Surrogate-model predictions

- P63/mmc Be(0001) on Pbcn FeAl3Si2(001): surrogate r2SCAN+rVV10 W_sep 2.32 J m⁻²